Estimated by a model fitted to DFT

With ML-r2SCAN+rVV10, we obtain for MgBe2N2(10-11) grown on RhF3(10-14) a work of interfacial separation of 2.2 J/m².
With ML-r2SCAN+rVV10, we obtain for LaGaO3(100) grown on Bi2Al4O9(010) a work of interfacial separation of 0.6 J/m².
With ML-r2SCAN+rVV10, we obtain for ScS(100) grown on NdRhO3(100) (remark: this method failed a lab check: work of separation) a work of interfacial separation of 2.7 J/m².
Calculations on SrSn2As2(0001) grown on InAs(110) with ML-r2SCAN+rVV10 (remark: this method failed a lab check: work of separation) yield a work of interfacial separation of 0.4 J/m².
With ML-r2SCAN+rVV10, we obtain for Pmmn Ag3Sn(100) on P63/mmc Ru(0001) a work of interfacial separation of 2.9 J/m².
With ML-r2SCAN+rVV10, we obtain for Sc(0001) on Li2O(111) (antifluorite structure) (remark: this method failed a lab check: a work of adhesion's change between two substrates) a work of separation (WoS) of 0.8 J/m².
With ML-r2SCAN+rVV10, we obtain for WC(11-20) grown on Al(111) a work of interfacial separation of 4 J/m².
Calculations on VN(100) grown on FePd(001) with ML-r2SCAN+rVV10 yield a work of interfacial separation of 3.6 J/m².
Calculations on a Cu(001)/NiGe(011) stack with ML-r2SCAN+rVV10 (remark: this method has passed no lab check, and failed one on pairs that react) yield a work of separation (WoS) of 2.6 J/m².
Calculations on Nb(110) grown on AgYTe2(001) with ML-r2SCAN+rVV10 (remark: this method failed a lab check: work of separation) yield a work of interfacial separation of 1.8 J/m².
With ML-r2SCAN+rVV10, we obtain for TaB2(0001) grown on CoSn2(100) a work of interfacial separation of 3 J/m².
With ML-r2SCAN+rVV10, we obtain for Al(100) grown on MgSiAs2(101) (remark: this method failed a lab check: work of separation) a work of interfacial separation of 1 J/m².